According to ML-r²SCAN+rVV10, TaC(100) on a PbS(100) substrate (remark: this method failed a lab check) has a work of separation of 0.93 J/m2. At the ML-r²SCAN+rVV10 level, OsO2(101) with a Rh(111) overlayer (remark: this method failed a lab check) shows a work of separation of 2.67 J/m2. At the ML-r²SCAN+rVV10 level, BaCu2InSe4 (I-42m) shows an incompressibility of 53 GPa. According to ML-r2SCAN, Ba4Ga2Sn3Bi3 (C2) has a modulus of elasticity in shear of 14.2 GPa. According to ML-r²SCAN with HSE06 band edges, LaGa2/diamond(111) (remark: this method failed a lab check) has an n-type SBH of 3.95 eV. According to ML-r²SCAN with HSE06 band edges, substitutional P on the Si site in Si3N4 (P6_3/m) (remark: further charges may be stable) has a transition level ε(0/-1) measured from the VBM of 4.17 eV. At the ML model of a dielectric-dependent hybrid with spin–orbit coupling level, PbSn0.5Ti0.5O3/CaZr0.75Ti0.25O3 on BiScO3(001) (remark: this method failed a lab check) shows a band offset VBM(first layer) − VBM(second layer) of 1.07 eV. At the ML-r2SCAN level, a neutral In vacancy in Tm2In21Rh7S45 (Cm) (In-rich) shows a defect formation energy of 3.08 eV.